Estimates, from a fitted model

# ML-estimated direct energy gap [electron volts]
Ge0.74Ca0.26S | 1.85
orthorhombic Cd0.05Zn0.95Sb (Pbca) | 0.75
Na2GeS3 | 3.65
Cu3BiTe3 | 0.46
Sm2F5 | 4.46
Ge0.33Sn0.67S | 1.37
Rb2HgS2 | 3.29
Ba2BiPO6 | 4.17
TiRhSb | 2.27
Sn0.2Ge0.8S | 1.47
FeGe4P4 | 0.97
Zr0.9Hf0.1Se2 | 1.47
Rb2Au2S3 | 2.43
Mn(PbS2)2 (C2/m) | 1.29
In7H10Ti2Se12N3 | 1.88
BiO0.19Se0.81I | 1.32